ML-r²SCAN+rVV10 predicts that tetragonal NbAs(001)/rhombohedral RbLaS₂(10-14) has a minimum distance across the interface d_min of 2.5 Å.